Machine-learning estimates, not calculations

ZnSe [F-43m], interstitial Ti diffusion, zinc-blende, charge +1; surrogate HSE06; migration barrier: 1.04 eV
β-Ga2O3, nearest-neighbor pair of silicon substituting for oxygen and a Ca_Ga substitution; ML-HSE06 (remark: shallow levels aren't counted); (0/-1) level measured from the valence band maximum: 3.26 eV
hexagonal La2O3, nearest-neighbor pair of Y at a La site and a Ti atom occupying a La site; ML-predicted HSE06; energy released by the reaction Ti_La(+1) + Y_La(+1) → Ti_La–Y_La(+2): 0.21 eV
anatase (TiO2), F at an O site next to a Si atom occupying an O site; surrogate HSE06; charge-neutral pair binding energy: 0.81 eV
wurtzite GaN [P63mc], interstitial Be paired with interstitial Be; surrogate HSE06 (remark: shallow levels aren't counted); distance of the +2/+1 level below the conduction band: 0.16 eV
wurtzite ZnO, N_O substitution next to Se at an O site; ML-estimated HSE06 (remark: shallow levels aren't counted); ε(+1/0) − E_V: 0.95 eV
monoclinic HfO2, Ba-on-Hf substitution with B substituting for Hf as its nearest neighbour; ML-predicted HSE06 (remark: shallow levels aren't counted); transition level above valence band (-1/-3): 2.29 eV
hafnon (HfSiO4), C_O-P_Si pair; ML-predicted HSE06; fixed-charge binding energy (q = -3): 0.34 eV
WS2 [P63/mmc], Li atom at an interstitial site with charge +1, bulk 2H; estimated HSE06; energy barrier for diffusion (excluding formation): 0.53 eV
BN [F-43m], Au migration by the interstitial mechanism, zinc-blende, charge +1; ML-HSE06; migration enthalpy: 1.25 eV
zinc-blende InP, substitutional Ga on the In sublattice next to an extra, interstitial H atom; estimated HSE06; binding energy of the +1 complex: 0.24 eV
litharge-type SnO, interstitially diffusing W [+2]; ML-estimated HSE06; energy barrier for diffusion (excluding formation): 1.28 eV
zinc-blende GaSb, Zn occupying one Ga site directly beside P on the Ga sublattice; estimated HSE06 (remark: shallow levels aren't counted); energy of the +1/-1 transition above the valence band top: 0.62 eV
beta-Si3N4 [P63/m], interstitial Mn atom immediately neighbouring Cd occupying one Si site; surrogate HSE06 (remark: shallow levels aren't counted); ε(0/-1) − E_V: 3 eV
rhombohedral LaAlO3, nearest-neighbor pair of a vacant O site and a Fe_Al substitution; ML-HSE06; binding energy (positive if they attract) (Fe_Al(0) + v_O(+1) → Fe_Al–v_O(+1)): 0.78 eV
antiferrodistortive SrTiO3, complex of an extra Ni atom between lattice sites and the Ca-on-Sr substitution at nearest-neighbour separation; ML-HSE06; fixed-charge binding energy for Ca_Sr(0) + Ni_i(+1) → Ca_Sr–Ni_i(+1): 0.08 eV
InGaZnO4 [P2/m], Te_O-O_i complex, an ordered alloy; ML-estimated HSE06 (remark: shallow levels aren't counted); transition level for +2/0 relative to the VBM: 1.45 eV
4H-SiC, nearest-neighbour configuration of substitutional Sc on the C site and Zn occupying one C site; surrogate HSE06 (remark: shallow levels aren't counted); +3/+2 ionization level above the VBM: 0.08 eV
bixbyite In2O3 [Ia-3], complex of the Ca-on-In substitution and Mo occupying one In site at nearest-neighbour separation; ML-estimated HSE06 (remark: shallow levels aren't counted); charge transition level (+2/+1) below the conduction band minimum: 0.58 eV
TiSi2 [Fddd], W migration by the vacancy mechanism, C54, on Si's site, paired with a vacancy of Si; estimated r2SCAN; migration barrier: 1.71 eV
zinc-blende ZnTe, nearest-neighbor pair of W on the Zn site and Lu replacing a Zn atom; surrogate HSE06; binding energy of the 0 complex: 0.45 eV
bromellite (BeO), 1NN complex of Fe substituting for Be with Ga at a site normally held by O; estimated HSE06; complex binding energy for total charge +2: 1.61 eV
GeO2 [P42/mnm], Ar migration by the interstitial mechanism, rutile, charge +2; ML-r2SCAN; migration enthalpy: 0.89 eV
germanium, +1 state of interstitial Mn; estimated HSE06; kinetic barrier to long-range diffusion: 0.37 eV
α-Al2O3, N atom at an interstitial site beside substitutional Ni on the Al sublattice; estimated HSE06; pair binding energy for a Fermi level at mid-gap: 0.28 eV
cubic Sc2O3, C on Sc's site next to La on Sc's site; ML-predicted HSE06 (remark: shallow levels aren't counted); ε(+1/-1) referenced to the valence band edge: 4.23 eV
zinc-blende GaAs, Ga_As-F_i complex; estimated HSE06 (remark: shallow levels aren't counted); +1/0 ionization level above the VBM: 0.29 eV
diamond, 1NN complex of a single Bi atom replacing C with the As_C substitutional defect; estimated HSE06; binding energy associated with As_C(+1) + Bi_C(+1) → As_C–Bi_C(+2): -3.13 eV
monoclinic ZrO2, Ge on Zr's site next to interstitial Ni; surrogate HSE06; binding energy of the complex formed via Ge_Zr(0) + Ni_i(0) → Ge_Zr–Ni_i(0): 0.96 eV
HfZrO4 [Pc], Ag at a Hf site paired with a Mg_Hf substitution, an ordered alloy; surrogate HSE06; reaction energy gain for Ag_Hf(-1) + Mg_Hf(-1) → Ag_Hf–Mg_Hf(-2): 0.91 eV
periclase (MgO), hydrogen atom at an interstitial site beside zinc replacing a magnesium atom; surrogate HSE06; binding energy when E_F lies at the valence band's top: -0.32 eV
α-quartz SiO2, nearest-neighbour pair of Ag on the Si sublattice and the Cu_i defect; ML-HSE06; binding energy, neutral complex from neutral partners: 7.54 eV